Estimates only: a machine-learned model predicted what each named method would give, and no value below is a calculation or measurement. Some random noise has been added.

For an interstitial H atom next to a single Fe atom replacing Zn in zinc-blende ZnS, the estimated HSE06 neutral-state binding energy is 2.3 eV.
We consider a film of Cr(110) on Ti-ended Ti5Si3(0001) (Mn5Si3 structure) with B at 1/3 monolayer coverage at the interface (remark: this method has passed no lab check, and failed one on pairs that react), for which the estimated r2SCAN+rVV10 relaxed separation energy per unit area is 3.3 J/m².
Estimated HSE06 puts the pair dissociation energy (energy needed to split the neutral pair into isolated neutral defects) for a defect pair in Ge (Fd-3m) with the Mg_Ge substitutional defect next to one La atom in place of a host Ge atom at about 2.27 eV.
According to estimated HSE06, the binding energy of the added interstitial for a dopant-vacancy complex of composition TeV in silicon after capturing an interstitial F atom (remark: all defects neutral) equals 2.8 eV.
Density functional theory with estimated HSE06 puts the overall cluster binding energy (all species neutral, positive when more stable than the fully separated parts) for the dopant-decorated vacancy Mg3V in silicon at about 5.6 eV.
For reference, the estimated HSE06 pair binding energy (neutral charge states, negative if unbound) for a complex of substitutional P on the O site and the Ti_In substitutional defect at nearest-neighbour separation in bixbyite In2O3 is 0.6 eV.
For the segregation energy (energy change on moving the dopant from inside the semiconductor to its most stable interface site) for one vanadium atom in an interstitial position at the Si(001) face beneath a layer of GdSi2 (ThSi2 type) (remark: an idealized interface), the estimated r2SCAN value is -1.7 eV.
With the estimated r2SCAN+rVV10 functional, the impurity-modified work of separation for an overlayer of TiAl(101) on rutile-type IrO2(100) with 12.7 atoms/nm² of Cr at the buried interface (remark: this method has passed no lab check, and failed one on pairs that react) works out to about 3.44 J/m².
Note that the estimated r2SCAN segregation energy per atom (most stable interface position minus a position inside the semiconductor) for Mg on the Si sublattice located at the Si(110)/TaNi2Ga (relaxed from COD 1522471) boundary (remark: an idealized interface) is -3.12 eV.
Method: estimated HSE06; property: neutral-state binding energy; structure: the 1NN complex of substitutional Ba on the Si site with one W atom in place of a host Si atom in SiGe (F-43m); value: 0.9 eV.
With estimated HSE06, the pairing energy (isolated neutral defects minus neutral pair, positive if bound) for the Cu_i defect and Ta at an interstitial site in adjacent positions in the In2O3 lattice is -0.3 eV.
The estimated HSE06 prediction for the neutral-pair binding energy of the nearest-neighbour configuration of one C atom in place of a host O atom and Mg at a site normally held by La in LaAlO3 is 0.86 eV.
Entry for the Mo(110)/ZrO2(001) (tetragonal zirconia structure) junction incorporating C at a coverage of 0.85 ML (remark: not checked against measurements): estimated r2SCAN work of separation (relaxed, with the impurity staying on whichever surface gives the lower energy) = 0.3 J/m².
